formula, space group, method, estimated band gap [eV]
Ti16Ge5N12, "C2/c, #15", ML-DFT (r2SCAN), 0.00